- Cd₃BeSe₄ (cadmium beryllium selenide) [I4̄2m]: ML-r2SCAN+rVV10 estimated least direct gap slope with log volume -2.87 eV
- Pna21 ZnCl2(110) on P63mc ZnO(10-10): ML-r2SCAN+rVV10 interface dipole 0.94 eV
- Ag-Zn-Ga compound AgZn₂Ga [R3m]: ML-r²SCAN colour CIELAB (L*) 92.2
- Sc-Co-Rh compound Sc₂Co₃Rh [P6₃/mmc]: ML-r²SCAN density 7.08 g/cm³
- ScB₂ (101̄1) on Ga (001): ML-r2SCAN+rVV10 contact potential -0.40 eV
- tetragonal F₄Zr: ML-r²SCAN vibrational free energy (100 K) 55.8 meV/atom
- ReO3 on ZnO(0001): ML-r2SCAN with HSE06 band edges (remark: this method failed a lab check) hole barrier 2.17 eV
- Ti-Cu-Mg-Ga compound TiCu₄MgGa₂ [P4/mmm]: ML-r²SCAN plasmonic quality −ε1/ε2 at 633 nm 0.04
- SrTm₂BeO₅ (strontium thulium beryllium oxide) [Pnma]: ML-HSE06 birefringence 0.027
- FeSn₃Se₄ (iron tin selenide) [P1]: ML-HSE06 estimated band gap with spin-orbit coupling 1.22 eV
- NaSr4Sc2B8O18Cl3 [P42nm]: ML-r2SCAN, of the electrons alone, at long wavelengths birefringence 0.028
- Ga (010) on top of molybdenum disilicide-structured MoSi₂ (001): ML-r2SCAN+rVV10 (remark: this method failed a lab check) contact angle 48 degrees